Estimates, from a fitted model

Answer: the room-temperature ML-estimated band gap energy of CH2B0.9Sm0.1O is 4.42 eV.
Furthermore, CsCdCO3F exhibits an ML-estimated band gap of 5.39 electron-volts.
LiPS2 has an ML-estimated band gap of 2.42 electron volts.
Ca0.95Ba0.05HCl is described by an ML-estimated energy gap of 4.4 eV.
Likewise, Al1.9In0.1Se3 possesses an ML-estimated bandgap of 3.16 electron-volts.
The room-temperature ML-estimated band-gap energy of Sm2MnNi0.6Cu0.4O6 comes to 1.36 eV.
-- ML-estimated forbidden gap of YN0.96As0.04 is 1.8 eV
Subject: Hf0.21Ti1.79O4 ML-estimated band gap
Hi, the value is 3.24 electron-volts.
The ML-estimated bandgap of KNaSe0.5Te0.5 is of order 1.7 eV.
-- ML-estimated band gap of Cs3Bi0.1Sb1.9Br9 is 2.50 electron volts
The room-temperature ML-estimated band gap energy of Cu2ZnSn0.13Ge0.87S4 comes to 2.25 eV.
Update: RbInS3 ML-estimated band gap is 2.48 electronvolts.